At the ML-r2SCAN+rVV10 level, ZrTa2Te6 (C2/m, No. 12) shows a cohesive energy including spin-orbit coupling of 4.50 eV atom⁻¹.
According to ML-r²SCAN, EuGe3Te12W6 (P4mm, No. 99) has an elastic modulus c11 of 109 GPa.